Estimates, from a fitted model

Columns: ML-estimated band gap [electronvolts]; ML-estimated Debye temperature Θ_D [kelvins]; ML-estimated thermal conductivity [W/(m K)]; ML-estimated melting point [K]
ScAgP1.84Sb0.16Se6 | 1.5 190 1.98 1000
Hg3PS4Cl | 2.6 160 0.482 800
C2.96Te0.04H6P4I6 | 1.7 140 1.73 470
GaCu0.08Ag0.92P2Se6 | 1.8 180 1.45 870
ZnMgS2 | 4.2 350 6.8 1700
Zn1.1Al1.75Rh0.05Ti0.1O4 | 4.4 700 6.4 2000
ZnTm4Ag2O8 | 3.5 320 2.17 1800
AsNb2Se11Tl3 | 1.2 150 0.58 900
Rb2Bi8S13 | 1.1 180 0.63 1000
GdAl3Fe4O12 | 2.2 650 5.2 1800
SrYClO2 | 5.6 360 3.51 2000
NdCo0.95Mn0.05O3 | 0.8 450 4.17 2000
ZnSiAsSb | 1.3 300 6.8 1100
LaMg2AsO6 | 5.0 500 3.23 1800
Y3NiScSe0.28S6.72 | 1.3 330 1.49 1700
Cu8SiTe6 | 1.0 210 1.11 1200